Estimates for ideal, clean interfaces

Pm-3m ZrIr3(100) on Fd-3m YPt2(110) by estimated r2SCAN+rVV10 → work of separation W_sep 3.8 J m⁻²
2H-AgAlO2 (10-10) covered by cubic HfW2 (100) by estimated r2SCAN+rVV10 (remark: this method failed a lab check: work of separation) → work of separation W_sep 2.6 J m⁻²
half-Heusler VFeSb (100) covered by L21 Co2FeAl (110) by estimated r2SCAN+rVV10 (remark: this method failed a lab check: work of separation) → work of separation W_sep 2.8 J m⁻²
B2 TiTc (111) covered by tetragonal CuAu (001) by estimated r2SCAN+rVV10 → work of separation W_sep 4.2 J m⁻²